Estimates for ideal, clean interfaces

Ti6Ge5(010) [Ibam] on an YSi2(10-10) [P6/mmm] substrate was studied in ML-estimated r2SCAN+rVV10, where its W_sep equals 2.47 J/m².
Within ML-estimated r2SCAN+rVV10, P-3m1 PtSe2(0001) on Pm-3m RbHgF3(100) (remark: this method failed a lab check: work of separation) is found to have a W_sep of 0.49 J/m².
Co(10-10) [P63/mmc] on a TbMg(111) [Pm-3m] substrate was studied in ML-estimated r2SCAN+rVV10, where its W_sep equals 3.15 J/m².
Within ML-estimated r2SCAN+rVV10, Pd5B2(201) [C2/c] on a CaAg(010) [Cmcm] substrate is found to have a W_sep of 2.5 J/m².
Within ML-estimated r2SCAN+rVV10, Pnma Nb2C(100) on P-3m1 HfS2(0001) (remark: this method failed a lab check: work of separation) is found to have a W_sep of 1.86 J/m².
Within ML-estimated r2SCAN+rVV10, Ta5Ge3(110) [I4/mcm] on an Al2O3(01-12) [R-3c] substrate (remark: this method failed a lab check: work of separation) is found to have a W_sep of 1.88 J/m².
P63/mmc Ta2GaC(0001) on Pnnm NiSb2(101) was studied in ML-estimated r2SCAN+rVV10, where its W_sep equals 3.08 J/m².
NaCl(100) [Fm-3m] on a BiSe2(100) [C2/m] substrate was studied in ML-estimated r2SCAN+rVV10, where its W_sep equals 0.25 J/m².
Pmmn Cu3Al(021) on Cmcm ScSi(001) was studied in ML-estimated r2SCAN+rVV10, where its W_sep equals 2.41 J/m².
Within ML-estimated r2SCAN+rVV10, PtCoO2(0001) [R-3m] on a CaPtF6(01-12) [R-3] substrate (remark: this method failed a lab check: work of separation) is found to have a W_sep of 1.82 J/m².
Within ML-estimated r2SCAN+rVV10, Cu(111) [Fm-3m] on a ZrIr3(100) [Pm-3m] substrate is found to have a W_sep of 4.16 J/m².
Within ML-estimated r2SCAN+rVV10, Ru(10-10) [P63/mmc] on a BeAl2O4(100) [Pnma] substrate (remark: this method failed a lab check: work of separation) is found to have a W_sep of 2.58 J/m².